Estimates for ideal, clean interfaces

| Crystal | Functional | Remark | Work of separation W$_{sep}$ [J m⁻²] |
|---|---|---|---|
| P63/mmc Ti2AlC(0001) on Pa-3 RuS2(100) | estimated r²SCAN+rVV10 | this method failed a lab check: work of separation | 3.83 |
| Co (111) (Fm-3m)/SiC (100) (F-43m) | estimated r²SCAN+rVV10 | this method failed a lab check: work of separation | 5.61 |
| Pd$_{7}$Se$_{2}$ (001) (P2$_{1}$/c)/Bi$_{2}$TeO$_{6}$ (010) (Cmce) | estimated r²SCAN+rVV10 | this method failed a lab check: work of separation | 1.17 |
| NbIr$_{3}$ (110) (Pm-3m)/La$_{3}$TaO$_{7}$ (001) (Cmcm) | estimated r²SCAN+rVV10 | this method failed a lab check: work of separation | 2.6 |
| MnGa (001) (P4/mmm)/TaAs (103) (I4$_{1}$md) | estimated r²SCAN+rVV10 | - | 3.03 |
| ZrNi$_{3}$ (0001) (P6$_{3}$/mmc)/ErAuSn (110) (F-43m) | estimated r²SCAN+rVV10 | this method failed a lab check: work of separation | 3.08 |
| P213 PdGa(100) on Pm-3m HoHg(100) | estimated r²SCAN+rVV10 | - | 2.89 |
| Ag$_{2}$F (10-10) (P-3m1)/RuO$_{2}$ (100) (P4$_{2}$/mnm) | estimated r²SCAN+rVV10 | - | 1.06 |
| Cmcm Pd3S(001) on Fm-3m InTe(100) | estimated r²SCAN+rVV10 | - | 1.95 |
| Fm-3m SnTe(110) on P3121 B2O3(01-11) | estimated r²SCAN+rVV10 | - | 0.24 |
| TiIr$_{3}$ (110) (Pm-3m)/BiFeO$_{3}$ (11-20) (R3c) | estimated r²SCAN+rVV10 | this method failed a lab check: work of separation | 3.31 |
| SrPd$_{2}$ (100) (Fd-3m)/Xe (100) (Fm-3m) | estimated r²SCAN+rVV10 | this method failed a lab check: work of separation | 0.29 |